S-doped Ni at 900 K by ML-r²SCAN → free energy of grain boundary segregation -1.19 eV
Ge in Cu at 500 K by ML-r²SCAN → free energy of grain boundary segregation -0.39 eV
H-doped Rh at 650 K by ML-r²SCAN → free energy of grain boundary segregation -0.38 eV
H in Au at 700 K by ML-r²SCAN → free energy of grain boundary segregation -0.13 eV